{"compound": "LaBiGeO5", "space_group": "Pbca", "method": "ML-r²SCAN", "bulk modulus B [GPa]": 83}
{"compound": "PdSn2As", "space_group": "R-3m", "method": "ML-r2SCAN+rVV10", "bulk modulus B [GPa]": 89}